Fe(N2H5)2(SO4)2 [P-1] was studied in ML-r²SCAN+U+rVV10 (remark: without LO-TO splitting), where its highest-frequency Γ mode without LO–TO splitting equals 3490 1/cm.
The (001) surface of Ba2Zn3Al5 [Ibam] was studied in ML-DFT (LDA), where its surface energy per unit area equals 1.03 J m-2.
Within ML-r²SCAN+rVV10 with HSE06 band edges, Fm-3m NbC(100) on I-4 ZnGa2S4(100) (remark: this method failed a lab check) is found to have a Schottky barrier to the conduction band of 0.96 eV.
Within ML-r²SCAN and r²SCAN+rVV10, Rb2ZrBr6 [I-4] is found to have a static dielectric constant ε0 of 7.2.
Li in an interstitial position (Li_i) in CsHF2 [I4/mcm] was studied in ML-hybrid DFT (HSE06) (remark: further charges may be stable), where its E(1+/0) - E_VBM equals 8.17 eV.
Within ML-r²SCAN+rVV10 with HSE06 band edges, Ag on Zn's site in Ag2ZnSiTe4 [I-4] (remark: further charges may be stable) is found to have an E(0/1-) - E_VBM of 0.05 eV.
Within ML-DFT (r2SCAN), amorphous Al0.42Ba0.33Y0.25O1.335 (remark: a learned potential made the glass) is found to have a low-frequency dielectric constant of 13.2.
AgNbO3/KTa0.25Nb0.75O3 on BiAl0.25Sc0.75O3(001) was studied in an ML model of a dielectric-dependent hybrid with spin–orbit coupling (remark: this method failed a lab check), where its valence band discontinuity ΔEv (positive if higher in the first layer) equals 0.82 eV.